# Neural-network predictions (not calculations)

We ran ML-r²SCAN+rVV10 with HSE06 band edges on the orthorhombic LaFeO3(100)/cubic CdTe(110) interface and found that its valence band offset of LaFeO3 with respect to CdTe is -1.68 eV.
We ran ML-r²SCAN+rVV10 with HSE06 band edges on the cubic NaF(100)/monoclinic Li3TaO4(001) interface and found that its valence band offset of NaF with respect to Li3TaO4 is -2.15 eV.
We ran ML-r²SCAN+rVV10 with HSE06 band edges on the β-Ba2TiO4(010)/rhombohedral Bi2Te2Se(0001) interface and found that its valence band offset of Ba2TiO4 with respect to Bi2Te2Se is -0.62 eV.
When the tetragonal Si3Ge(110) [diamond structure (100)]/trigonal HfSe2(0001) interface is calculated with ML-r²SCAN+rVV10 with HSE06 band edges, the valence band offset of Si3Ge with respect to HfSe2 is 0.51 eV.
When the Ruddlesden-Popper Ba2ZrS4(001)/tetragonal Sr4As2O(001) interface is calculated with ML-r²SCAN+rVV10 with HSE06 band edges, the valence band offset of Ba2ZrS4 with respect to Sr4As2O is -1.23 eV.
When Pnma GeSe(100) on Fd-3m ZnGa2O4(100) is calculated with ML-r²SCAN+rVV10 with HSE06 band edges, the valence band offset of GeSe with respect to ZnGa2O4 is 3.56 eV.
We ran ML-r²SCAN+rVV10 with HSE06 band edges on P42/mnm GeO2(100) on Pmn21 Cu2ZnSiS4(010) and found that its valence band offset of GeO2 with respect to Cu2ZnSiS4 is -3.22 eV.
We ran ML-r²SCAN+rVV10 with HSE06 band edges on the cubic ZnS(110)/tetragonal MgH2(110) interface and found that its valence band offset of ZnS with respect to MgH2 is 1.28 eV.
We ran ML-r²SCAN+rVV10 with HSE06 band edges on the trigonal CaSb2O6(10-12)/cubic InAs(100) interface and found that its valence band offset of CaSb2O6 with respect to InAs is -3.70 eV.
We ran ML-r²SCAN+rVV10 with HSE06 band edges on the cubic RbF(100)/scheelite CaWO4(001) interface and found that its valence band offset of RbF with respect to CaWO4 is -0.68 eV.
We ran ML-r²SCAN+rVV10 with HSE06 band edges on the trigonal ZrS2(0001)/tetragonal K2HgO2(001) interface, coincidence cell 2 and found that its valence band offset of ZrS2 with respect to K2HgO2 is -0.69 eV.
When R-3m CuGaO2(01-12) on P42/ncm AuI(001) is calculated with ML-r²SCAN+rVV10 with HSE06 band edges, the valence band offset of CuGaO2 with respect to AuI is -0.42 eV.
When the orthorhombic Bi2S3(100)/trigonal Er2O2Se(01-11) interface is calculated with ML-r²SCAN+rVV10 with HSE06 band edges (remark: 4f levels left out), the valence band offset of Bi2S3 with respect to Er2O2Se is -0.79 eV.
When the cubic ZrO2(110)/rhombohedral KHoS2(0001) interface, coincidence cell 2 is calculated with ML-r²SCAN+rVV10 with HSE06 band edges (remark: 4f levels left out), the valence band offset of ZrO2 with respect to KHoS2 is -3.22 eV.
We ran ML-r²SCAN+rVV10 with HSE06 band edges on the trirutile Bi2MgO6(100)/wolframite NiWO4(010) interface and found that its valence band offset of Bi2MgO6 with respect to NiWO4 is -0.64 eV.
When the trigonal Er2O2Se(0001)/rhombohedral NiBr2(0001) interface is calculated with ML-r²SCAN+rVV10 with HSE06 band edges (remark: 4f levels left out), the valence band offset of Er2O2Se with respect to NiBr2 is 2.19 eV.
When the cubic ZnSe2(100)/tetragonal Sr2TiO4(001) interface is calculated with ML-r²SCAN+rVV10 with HSE06 band edges, the valence band offset of ZnSe2 with respect to Sr2TiO4 is 0.44 eV.
We ran ML-r²SCAN+rVV10 with HSE06 band edges on Cmc21 BaMgF4(010) on Fd-3m Si(110), fit 3 and found that its valence band offset of BaMgF4 with respect to Si is -6.17 eV.
We ran ML-r²SCAN+rVV10 with HSE06 band edges on the tetragonal CuGaSe2(101)/hexagonal MoSe2(0001) interface and found that its valence band offset of CuGaSe2 with respect to MoSe2 is -0.05 eV.
We ran ML-r²SCAN+rVV10 with HSE06 band edges on Fm-3m Na2O(111) on P21/c SrBiO3(010) and found that its valence band offset of Na2O with respect to SrBiO3 is -0.43 eV.
When the rhombohedral Al2O3(0001)/cubic CeO2(110) interface is calculated with ML-r²SCAN+rVV10 with HSE06 band edges, the valence band offset of Al2O3 with respect to CeO2 is -0.12 eV.
When the tetragonal AgGaS2(101)/hexagonal ZnO(10-10) interface is calculated with ML-r²SCAN+rVV10 with HSE06 band edges, the valence band offset of AgGaS2 with respect to ZnO is 1.08 eV.
When the tetragonal CuInS2(101)/cubic InSb(110) interface is calculated with ML-r²SCAN+rVV10 with HSE06 band edges, the valence band offset of CuInS2 with respect to InSb is -0.65 eV.
When the cubic ZnS(110)/cubic TiCoSb(110) interface is calculated with ML-r²SCAN+rVV10 with HSE06 band edges, the valence band offset of ZnS with respect to TiCoSb is -1.50 eV.